# Learned estimates of DFT results for known or invented materials (not simulated directly)

- (100) Tb4GeO8 surface [Pnma, no. 62], from the bulk band edges: ML-hybrid DFT (HSE06) (remark: 4f levels left out) ionization energy 6.61 eV
- SrPtTeO6 [P312], (11-20) surface, from the bulk band edges: ML-DFT (r2SCAN) ionization energy 6.95 eV
- (100) ScIn(AsO4)2 surface [I-4m2, no. 119], from the bulk band edges: ML-DFT (r2SCAN) ionization energy 8.42 eV
- (11-20) BaHfF6 surface [R-3, no. 148], from the bulk band edges: ML-hybrid DFT (HSE06) ionization energy 10.84 eV
- LaOF [R-3m], (01-12) surface, from the bulk band edges: ML-DFT (r2SCAN) ionization energy 5.99 eV
- Ba4PdTaO8 [Cmmm], (221) surface, from the bulk band edges: ML-DFT (r2SCAN) ionization energy 3.35 eV
- (100) Ge(SO4)2·2H2O surface [P21/c, no. 14], from the bulk band edges: ML-hybrid DFT (HSE06) ionization energy 9.63 eV
- Ga2CrMoO6 [I222], (001) surface, from the bulk band edges: ML-r2SCAN+U ionization energy 5.73 eV
- GeOsSe [P21/c], (100) surface, from the bulk band edges: ML-hybrid DFT (HSE06) ionization energy 5.38 eV
- (241) AgRuVO6 surface [C2/c, no. 15], from the bulk band edges: ML-DFT (r2SCAN) ionization energy 6.69 eV
- (10-1) Mn2VBiO6 surface [P21/c, no. 14], from the bulk band edges: ML-r2SCAN+U ionization energy 5.11 eV
- C4H6Sn2O6 [P21/c], (010) surface, from the bulk band edges: ML-hybrid DFT (HSE06) ionization energy 6.13 eV
- (101) Ga2GeSe surface [I-42d, no. 122], from the bulk band edges: ML-hybrid DFT (HSE06) ionization energy 5.08 eV
- KYMgSeS2 [R3m], (11-20) surface, from the bulk band edges: ML-hybrid DFT (HSE06) ionization energy 5.53 eV
- (010) Ca3Ga4O9 surface [Cmm2, no. 35], from the bulk band edges: ML-DFT (r2SCAN) ionization energy 6.88 eV
- (111) NiMnTl2O6 surface [P21/c, no. 14], from the bulk band edges: ML-hybrid DFT (HSE06) ionization energy 7.02 eV
- TlErTe2 [R-3m], (0001) surface, from the bulk band edges: ML-hybrid DFT (HSE06) (remark: 4f levels left out) ionization energy 3.29 eV
- (100) Ag2MgSnS4 surface [I-4m2, no. 119], from the bulk band edges: ML-DFT (r2SCAN) ionization energy 5.87 eV
- Y2OTe2 [P21/c], (001) surface, from the bulk band edges: ML-hybrid DFT (HSE06) ionization energy 5.70 eV
- Cs2WCl6 [C2/m], (001) surface, from the bulk band edges: ML-hybrid DFT (HSE06) ionization energy 5.66 eV
- (10-1) NaBiF4 surface [P-1, no. 2], from the bulk band edges: ML-hybrid DFT (HSE06) ionization energy 7.72 eV
- Ca6Sb3P [P21/c], (010) surface, from the bulk band edges: ML-r2SCAN+rVV10 ionization energy 3.29 eV
- (001) BaGe2 surface [Pnma, no. 62], from the bulk band edges: ML-DFT (r2SCAN) ionization energy 3.00 eV
- Cs2NiP2 [Cmcm], (221) surface, from the bulk band edges: ML-hybrid DFT (HSE06) ionization energy 2.41 eV